Surrogate-model predictions

Formula & Theory & Remark & Work of separation [J/m²] \\
\hline
Al(001) on PbF2(110) (fluorite structure) & ML-predicted r²SCAN+rVV10 & this method failed a lab check: a work of adhesion's change between two substrates & 0.84 \\
K(110)/rock salt-structured KBr(110) interface & ML-predicted r²SCAN+rVV10 & this method failed a lab check: a work of adhesion's change between two substrates & 0.27 \\
Cmcm NiB(010) on I4/mmm OsAl2(001) & ML-predicted r²SCAN+rVV10 & this method failed a lab check: work of separation & 2.79 \\
fcc Co(100)/LaGa$_{2}$(10-12) & ML-predicted r²SCAN+rVV10 & - & 2.74 \\
Ba$_{2}$BiSbO$_{6}$(0001)/NaO(0001) & ML-predicted r²SCAN+rVV10 & - & 1.25 \\
Ta$_{2}$Se(001)/TiSi$_{2}$(001) (Cmcm) & ML-predicted r²SCAN+rVV10 & - & 0.54 \\
YGe$_{3}$(001)/Ta$_{3}$AlC$_{2}$(0001) & ML-predicted r²SCAN+rVV10 & - & 3.48 \\
Ti(0001)/MgAg(111) & ML-predicted r²SCAN+rVV10 & - & 2.79 \\